Surrogate-model predictions for possibly hypothetical materials

CoAl(110)/LaAlO3(10−14)
functional: ML-r2SCAN+rVV10
remark: this method failed a lab check
work of separation (WoS): 1.4 J m⁻²

cubic Cr in Im-3m, No. 229, dilute Ag impurity
functional: ML-r2SCAN
solution energy referenced to the solute's elemental chemical potential: 1.9 eV

Mg4FeZn2 in R-3m
functional: ML-r2SCAN
E_f: 0.0 eV per atom

cubic Bi4Au3Sm3 in I-43d, No. 220, carbon atom occupying a bismuth lattice site
functional: ML-r2SCAN+rVV10 with HSE06 band edges
remark: further charges may be stable; 4f levels left out
ε(0/1−) − E_v: 0.2 eV

triclinic KHTeO3 in P-1, No. 2
functional: ML-r2SCAN
static dielectric constant: 8

TaCu7 in P-6m2
functional: ML-r2SCAN
predicted VBM–CBM gap: 0.0 eV

amorphous Mg0.52Te0.48OxNy (N/(N+O) = 0.28)
functional: ML-r2SCAN
remark: a learned potential made the glass
energy of formation: -1.7 eV per atom

R-3m RbDyS2(10-14) with a R32 Ni3S2(21-31) overlayer
functional: ML-r2SCAN+rVV10 with HSE06 band edges
remark: this method failed a lab check; 4f levels left out
electron barrier height: 1.6 eV

F-43m CuBr(110)/I41/a CaZnF4(101)
functional: ML-r2SCAN+rVV10
remark: this method failed a lab check
work of interfacial separation: 0.5 J m⁻²

Zn0.75Mg0.25S0.4375Se0.5625/Al0.25Ga0.75As on GaAs(001)
functional: ML-HSE06 + spin-orbit coupling
remark: this method failed a lab check
E_c(Al0.25Ga0.75As) - E_c(Zn0.75Mg0.25S0.4375Se0.5625): 0.1 eV

tetragonal Al3Cu2Pd in P4/mmm, No. 123, (110) facet
functional: ML-r2SCAN
work function Φ: 4.7 eV

InGaAs2(110) with a ScNiSi overlayer
functional: ML-r2SCAN
interface energy per unit area: 0.4 J m⁻²

Sr4As2Se in R-3m
functional: ML-r2SCAN+rVV10
E_f: -1.6 eV per atom

U2TaTe2 in I4/mmm
functional: ML-r2SCAN
intrinsic resistivity at 300 K: 80 μΩ cm

monoclinic GaIn2BiS6 in P21/m, No. 11, promethium atom occupying a gallium lattice site, in the growth that favours it most
functional: ML-r2SCAN+rVV10 with HSE06 band edges
remark: further charges may be stable
formation energy with the Fermi level at midgap: 1.6 eV

monoclinic NaKRb2Br4 in P2/m, No. 10
functional: ML-r2SCAN+rVV10
predicted VBM–CBM gap: 4.8 eV

Fm-3m Mg2Ge(110) on top of P-3m1 ThCu2P2(0001)
functional: ML-r2SCAN+rVV10 with HSE06 band edges
E_v(Mg2Ge) - E_v(ThCu2P2): 0.3 eV

InGaAs2(001) with a ScPd3 overlayer
functional: ML-r2SCAN with HSE06 band edges
remark: this method failed a lab check
electron barrier height: -0.1 eV

amorphous Ge0.25S0.75
functional: ML-r2SCAN+rVV10
remark: a learned potential made the glass
density: 2.5 g/cm^3

GeO in Fm-3m
functional: ML-HSE06
predicted VBM–CBM gap: 0.9 eV

tetragonal GaHf3Ge4C in P4mm, No. 99
functional: ML-r2SCAN, quasi-harmonic to first order
average linear CTE at 300 K (r2SCAN): 10 10⁻⁶/K

Li3LaBr6 in C2, (110) surface
functional: ML-r2SCAN+rVV10
specific surface energy: 0.2 J m⁻²

monoclinic BiBaBS4 in C2/m, No. 12, oxygen atom occupying a bismuth lattice site
functional: ML-HSE06
remark: further charges may be stable
ε(0/1−) − E_v: 1.0 eV

Pd2Si on InP(001)
functional: ML-r2SCAN
interface energy per unit area: 0.9 J m⁻²

orthorhombic Mo6ZrMgY2S12 in Pna21, No. 33
functional: ML-r2SCAN
optical dielectric constant calculated with r2SCAN: 12

monoclinic Zn3Al3Ge2Sb6 in C2/c, No. 15
functional: ML-r2SCANh
electronic dielectric constant: 14

monoclinic ScKBaSe3 in P21/m, No. 11, potassium vacancy defect, in the growth that favours it most
functional: ML-r2SCAN+rVV10 with HSE06 band edges
remark: further charges may be stable
formation energy with the Fermi level at midgap: 0.2 eV

orthorhombic NiCoGe in Pnma, No. 62, (021) facet
functional: ML-r2SCAN
work function Φ: 4.7 eV

BaGa2O4 in P63
functional: ML-r2SCAN
incompressibility: 79 GPa

rhombohedral MoO3 in R3c, No. 161
functional: ML-r2SCAN
electronic dielectric constant: 5.2

amorphous Ga74Zn15Si11 oxide
functional: ML-r2SCAN+rVV10
remark: a learned potential made the glass
elastic modulus: 102 GPa

Bi(0001) on LaAlO3(11−20) (rhombohedral perovskite structure)
functional: ML-r2SCAN+rVV10 with HSE06 band edges
electron barrier height: 1.8 eV